Estimates for ideal, clean interfaces

the Ni (111)/Ca₂Ge (001) interface was studied in estimated r2SCAN+rVV10 (remark: this method failed a lab check: work of separation), where its work of interfacial separation equals 2.19 J m⁻². the SrTa₂O₆ (001)/Sr₃V₂O₈ (011̄2) interface was studied in estimated r2SCAN+rVV10, where its work of interfacial separation equals 1.06 J m⁻². the Ti₃AlN (110)/NbIr (100) interface was studied in estimated r2SCAN+rVV10, where its work of interfacial separation equals 5.67 J m⁻². the BaSb₂O₆ (101̄2)/BiOCl (001) interface was studied in estimated r2SCAN+rVV10, where its work of interfacial separation equals 0.48 J m⁻². Within estimated r2SCAN+rVV10, a Ni (001) coating on Na₂O (111) (remark: this method failed a lab check: a work of adhesion's change between two substrates) is found to have a work of separation (WoS) of 0.68 J m⁻². the CuAl (101̄)/TaSi₂ (0001) interface was studied in estimated r2SCAN+rVV10, where its work of interfacial separation equals 3.11 J m⁻². Within estimated r2SCAN+rVV10, the Sr (0001)/MgAl₂O₄ (111) interface (remark: this method failed a lab check: work of separation) is found to have a work of interfacial separation of 2.62 J m⁻². Within estimated r2SCAN+rVV10, the NbAs (001)/BaBr₂ (100) interface (remark: this method failed a lab check: work of separation) is found to have a work of interfacial separation of 0.95 J m⁻². the LaSb (100)/In₂O₃ (100) interface was studied in estimated r2SCAN+rVV10 (remark: this method failed a lab check: work of separation), where its work of interfacial separation equals 2.08 J m⁻². the Ca₂Si (001)/BaO₂ (001) interface was studied in estimated r2SCAN+rVV10, where its work of interfacial separation equals 0.97 J m⁻². Within estimated r2SCAN+rVV10, the HfSiO₄ (101)/LaVO₄ (010) interface is found to have a work of interfacial separation of 1.54 J m⁻². Within estimated r2SCAN+rVV10, a NiAl (110) coating on Ti-terminated CaTiO₃ (010) (remark: this method failed a lab check: a work of adhesion's change between two substrates) is found to have a work of separation (WoS) of 1.11 J m⁻².